At the ML-r2SCAN with hybrid band edges level, a film of a-Ca0.6Zr0.4O1.02N0.25 on Ga2AsP (remark: a learned potential made the glass; this method failed a lab check) shows an electron barrier of 1.12 eV.